Surrogate-model predictions

{"formula": "α-Al2O3", "case": "Ni_Al with a neighbouring V_Al in the 0 charge state", "xc": "surrogate HSE06", "migration enthalpy [eV]": 2.93}
{"formula": "wurtzite GaN", "case": "vacancy left by a missing N atom in the first coordination shell of In substituting for Ga", "xc": "estimated HSE06", "binding energy (positive if they attract) (Fermi level at the conduction band's bottom) [eV]": 0.75}
{"formula": "tetragonal GeO2", "case": "complex of lutetium substituting for germanium and substitutional phosphorus on the germanium sublattice", "xc": "surrogate HSE06", "binding energy in the neutral charge state [eV]": 3.99}
{"formula": "zinc-blende InP", "case": "interstitial Mn atom with charge +1", "xc": "estimated r2SCAN", "migration energy [eV]": 0.68}
{"formula": "2H-WSe2", "case": "Lu_W-O_Se complex", "xc": "ML-HSE06", "remark": "shallow levels aren't counted", "-1/-2 thermodynamic level (from VBM) [eV]": 0.82}
{"formula": "wurtzite ZnO", "case": "complex of aluminum substituting for zinc and calcium in place of one zinc atom", "xc": "ML-estimated HSE06", "Fermi-level-dependent binding energy at the valence band's top [eV]": 0.07}
{"formula": "monoclinic HfO2", "case": "O vacancy beside Cu substituting for Hf", "xc": "ML-estimated HSE06", "binding energy (positive if they attract) (Cu_Hf(-2) + v_O(+2) → Cu_Hf–v_O(0)) [eV]": 2.25}
{"formula": "silicon", "case": "nearest-neighbour configuration of one Cr atom in an interstitial position and one Be atom in place of a host Si atom", "xc": "estimated HSE06", "complex binding energy for total charge -1 [eV]": 1.13}